formula, space group, case, functional, remark, result
Sr3Sc3Hg3BiTe12, P1, "(001)-oriented surface, from the bulk band edges", ML-r2SCAN+rVV10, -, valence band maximum below the vacuum level 5.30 eV
PdTe(10-10) (P63/mmc)/Zr2Si(211) (I4/mcm), -, -, ML-r2SCAN+rVV10, this method failed a lab check, W_sep 2.51 J/m2
amorphous Si57B43 oxynitride with 66% N, -, -, ML-r2SCAN with HSE06's shift, a learned potential made the glass; this method failed a lab check, estimated Tauc band gap 4.65 eV
BTiO2, P63/mmc, -, ML-PBEsol + SOC, -, room-temperature resistivity 35.7 μΩ·cm
RbLaSe2, R-3m, -, ML-r2SCAN and r2SCAN+rVV10, -, static k value 11.4
LaTa3O9, P21/m, "(001) surface, from the bulk band edges", ML-DFT-r2SCAN, -, valence band maximum below the vacuum level 6.53 eV
Ta0.4Zr0.29Ti0.23Ge0.08O2.2 glass, -, -, ML-r2SCAN+rVV10, a learned potential made the glass, density ρ 6.10 g/cm3
GaAs0.1875P0.8125/AlAs0.8125P0.1875 on InP(001), -, -, ML-HSE06 + SOC, this method failed a lab check, conduction band discontinuity ΔEc (positive if higher in AlAs0.8125P0.1875) 0.11 eV
Co2AlSi2(01-11) (P-3m1)/ZrSe3(001) (P21/m), -, -, ML-r2SCAN+rVV10, this method failed a lab check, W_sep 0.88 J/m2
InAsO4, P21/c, -, ML-DFT-HSE06, -, estimated bandgap energy 3.68 eV
CaLuSi2Se6, R3, (0001)-oriented surface, ML-DFT-r2SCAN, -, surface formation energy 0.05 J/m2
SrBiAgSe3, P21/m, -, ML-r2SCAN+rVV10, -, conduction-band effective mass 0.32 mₑ
Si0.59Zr0.22Ca0.19O1.81 glass, -, -, ML-DFT-r2SCAN, a learned potential made the glass, dielectric constant κ (static) 8.4
Ge17Sb24Se59 glass, -, -, an ML model of a learned potential, -, density ρ 4.78 g/cm3
Hf0.79Ge0.21O2 glass, -, -, ML-DFT-r2SCAN, a learned potential made the glass, dielectric constant κ (static) 16.3
fcc Au, -, dilute Nb impurity, ML-DFT-r2SCAN, -, solution enthalpy referenced to the pure solute element 0.14 eV
Ba3ZrTi2O9, R-3, -, ML-DFT-r2SCAN, -, optical permittivity ε_opt 5.17
Rb2Ba12AlGaTe4S12, P3221, -, ML-DFT-HSE06, -, estimated bandgap energy 2.46 eV
"InSe(0001) (P63/mmc)/RuSe2(100) (Pa-3) heterostructure, coincidence cell 2", -, -, ML-r2SCAN+rVV10 with HSE06 band edges, -, valence band discontinuity ΔEv (positive if higher in InSe) 0.05 eV
TlTbTe2, R-3m, "(0001)-oriented surface, from the bulk band edges", ML-r2SCAN+rVV10, 4f levels left out, valence band maximum below the vacuum level 3.32 eV
"β-In0.25Ga1.75O3/β-Al1.25In0.25Ga0.5O3 heterojunction, coherently strained to (001)-oriented β-In0.25Ga1.75O3", -, -, an ML model of a dielectric-dependent hybrid + SOC, this method failed a lab check, conduction band discontinuity ΔEc (positive if higher in β-Al1.25In0.25Ga0.5O3) 0.76 eV
La2MgCu2Al3, Cm, -, ML-DFT-r2SCAN, -, shear modulus μ 37.8 GPa
BiOBr monolayer on a Tl(10-10) electrode, -, -, ML-r2SCAN+rVV10 with HSE06 band edges, this method failed a lab check, Schottky barrier height for electrons -0.48 eV
VN(100) (Fm-3m)/BaMg2As2(0001) (P-3m1) interface, -, -, ML-r2SCAN+rVV10 with HSE06 band edges, this method failed a lab check, Schottky barrier height for electrons 0.64 eV